# Properties predicted by machine learning (not simulated directly)

[ML-r2SCAN+rVV10] Fe2VSe4 (space group Cm), neutral Fe vacancy, Fe-rich: E_f = 0.73 eV
[ML-DFT-r2SCAN] Pt2Si/GaP (110) Schottky contact: interfacial energy γ = 0.84 J/m^2
[ML-DFT-r2SCAN] Ba3Sc2O7 (space group I4/mmm), (101) surface: surface energy γ = 0.73 J/m^2
[ML-DFT-r2SCAN] Fr3H15Rh3N (space group Fm-3m): heat of formation = -0.25 eV per atom
[an ML model of the study of a defect (r2SCAN, against HSE06's band edges)] MgHgSi2As4 (space group I-4), Ag interstitial defect (remark: further charges may be stable): defect formation energy E_f (EF at midgap, most favorable chemical potentials) = 1.41 eV
[ML-r2SCAN with HSE06 band edges] Ag2MgGeS4 (space group I-4), Au-on-Mg substitution, in the growth that favours it most (remark: further charges may be stable): formation energy ΔEf with the Fermi level at the center of the bandgap = 0.46 eV
[ML-r2SCAN+U and HSE06] DyHf14BPb7O45 (space group P-1): ε(0) = 22.8
[ML-r2SCAN+rVV10 with HSE06 band edges] 1L-arsenene contacted by Os (10-10) (remark: this method failed a lab check): n-SBH = 0.99 eV
[ML-DFT-HSE06] HgH10C6Sc2 (space group P21/c): predicted energy band gap = 3.12 eV
[ML-r2SCAN+rVV10] 1L-α-In2Se3 (octahedral In down) contacted by NbC (100): unrelaxed W_sep = 0.87 J/m^2
[ML-DFT-r2SCAN] NbPd7 (space group I4/mmm): plasma frequency ωp = 3.72 eV
[ML-DFT-r2SCAN] Mg2SiC2 (space group P42/nmc), (112) surface: ionization potential = 3.70 eV
[ML-DFT-r2SCAN] amorphous Sc–Si–O (22.6 at.% Sc, 14.5 at.% Si and 62.9 at.% O) (remark: a learned potential made the glass): predicted electronic gap counting tail states = 4.27 eV
[ML-DFT-r2SCAN] H25Th12CN23 (space group P1): predicted energy band gap = 2.51 eV
[ML-DFT-r2SCAN] AuZn on InAlP2(110): interfacial energy γ = 0.62 J/m^2
[ML-r2SCAN+U] Ba3Ni2PtO9 (space group P63/mmc), at 300 K: isotopically pure lattice thermal conductivity = 5.8 W/(m·K)
[ML-rev-vdW-DF2] AgFe2Bi8As (space group P4/nmm): predicted energy band gap = 0.00 eV
[ML-DFT-r2SCAN] AgTiSnS4 (space group Imma), (011) surface: workfunction = 4.93 eV
[ML-HSE06+SOC] Ge–GaAs0.4375P0.5625 heterointerface grown on GaAs(001) (remark: this method failed a lab check): conduction-band edge of the second layer above that of the first layer = 0.21 eV
[ML-DFT-r2SCAN] KBa2TcO6 (space group P21/c): effective mass (holes) = 8.0 m0
[ML-DFT-r2SCAN] SrCa2Pd3Ir3 (space group C2), (101) surface: workfunction = 3.24 eV
[ML-DFT-r2SCAN] AgSr2PuO6 (space group P21/c): effective mass (holes) = 3.02 m0
[ML-DFT-r2SCAN] Sr5Na2O8 (space group Immm), temperature: 300: isotopically pure average lattice thermal conductivity at 300 K (r2SCAN, BTE) = 3.3 W/(m·K)
[ML-r2SCAN+rVV10] 1L-SnS contacted by Pb (111): unrelaxed W_sep = 0.47 J/m^2
[ML-DFT-r2SCAN] Sr3AlIn4Ag11Te4Se12 (space group P1): heat of formation = -0.69 eV per atom
[ML-r2SCAN+rVV10] Hg2SnSiAs4 (space group I-4), (103) surface: surface energy γ = 0.67 J/m^2
[ML-DFT-HSE06] Cu3VO5 (space group P-1): optical dielectric constant = 7.14
[ML-r2SCAN+rVV10] Na2CdBr4 (space group Pmm2), (113) surface: surface energy γ = 0.28 J/m^2
[ML-DFT-r2SCAN] SnSeS (space group P21/c): r2SCAN high-frequency relative permittivity = 5.81
[ML-DFT-r2SCAN] Au impurity in Cu at T = 400 K: Gibbs free energy of grain boundary segregation = -0.34 eV
[ML-DFT-r2SCAN] AlCr (space group Pm-3m): direction-averaged coefficient of linear thermal expansion (CLTE) at 300 K = 14.1 ppm/K
[ML-r2SCAN+rVV10] NaAgPbBr4 (space group Imma), one lead and one sodium atom with their lattice sites swapped, charge: 0: formation energy of a close antisite pair = 0.23 eV